Surrogate-model predictions

formula, method, remark, work of separation per unit area [J/m^2]
Cs (110) [Im-3m]/GaN (110) [F-43m] interface, surrogate r2SCAN+rVV10, this method failed a lab check: work of separation, 0.86